ML-r²SCAN predicts that Sm8NbV7S32 (Cm) has a static relative permittivity of 15.
ML-r²SCAN gives LaAl(PO4)2 (P-3) a static relative permittivity of 14.